Estimates for ideal, clean interfaces

Within surrogate r²SCAN+rVV10, MgTe₂(100) on a RbI(100) substrate is found to have a work of separation of 0.27 J m-2. Within surrogate r²SCAN+rVV10, C2/m Nb6C5(11-1) on Fm-3m Ir(111) is found to have a work of separation of 4.16 J m-2. TbHg(111) on a PdCu₃(110) substrate was studied in surrogate r²SCAN+rVV10, where its work of separation equals 3.05 J m-2. Mg₃NF₃(100) on a KF(100) substrate was studied in surrogate r²SCAN+rVV10, where its work of separation equals 0.75 J m-2.